# Surrogate-model predictions for real and hypothetical materials (not simulated directly)

At the ML-DFT-r2SCAN level, a (21-31)-oriented Ga1 Hf1 Ru1 surface [P-62m, no. 189] shows a work function of 4.24 eV. According to ML-r2SCAN+rVV10, C7H11ClN2OS [C2, no. 5] has a mean electron mass of 5.1 m_e. According to ML-DFT-r2SCAN, a (01-14)-oriented Li2 N2 Pu1 surface [P-3m1, no. 164] has a work function of 2.58 eV. According to ML-DFT-HSE06, a zinc dopant on a tin site (Zn_Sn) in Sn3N4 (tin(IV) nitride) [Fd-3m, no. 227] (remark: further charges may be stable) has a transition level above valence band (+1/0) of 0.50 eV.